Estimates from a network trained on simulations for known or invented materials.

[ML-r2SCAN+rVV10 with HSE06 band edges] chromium(110)/monolayer tin monosulfide (remark: this method failed a lab check): n-type barrier height = 0.96 eV
[ML-r²SCAN] K3O(BiO2) (I4cm) (remark: without LO-TO splitting): ω_max(Γ) = 614 1/cm
[ML-HSE06 with spin-orbit coupling where it matters, over all directions] Sn3Ca5S11 (P-1): effective mass of electrons = 0.65 m0
[ML-r2SCAN+rVV10] LaSbSe glass (atomic ratio La:Sb:Se = 10:11:79) (remark: a learned potential made the glass): per-atom formation energy = -0.30 eV per atom